Machine-learning estimates, not calculations

o-HfO2 in Pca21, complex of a V_Hf vacancy and a V_Hf vacancy
functional: estimated HSE06
remark: shallow levels aren't counted
-4/-8 level, VBM-referenced: 2.57 eV

4H-SiC, nearest-neighbour configuration of Si occupying one C site and the Co interstitial
functional: ML-predicted HSE06
binding energy of the complex formed via Si_C(0) + Co_i(-1) → Si_C–Co_i(-1): 0.42 eV

α-Al2O3 in R-3c, As_O substitutional defect immediately neighbouring the Ga_Al substitutional defect
functional: surrogate HSE06
remark: shallow levels aren't counted
-1/-3 thermodynamic level (from VBM): 7.7 eV

Hf0.5Zr0.5O2 in hafnia's polar orthorhombic form, with Hf and Zr in alternate (001) planes, O monovacancy adjacent to a single Fe atom replacing Hf
functional: ML-predicted HSE06
binding energy evaluated at mid-gap: 1.06 eV

monoclinic ZrO2, nearest-neighbor pair of tellurium substituting for oxygen and substitutional selenium on the oxygen sublattice
functional: estimated HSE06
binding energy (Fermi level at mid-gap): 0.57 eV